Values estimated by a neural network for real and hypothetical materials

According to ML-r²SCAN+U shifted to the HSE06 gap, As₂CsO₈Pu (space group No. 147) has an optical anisotropy Δn (589 nm) of 0.052.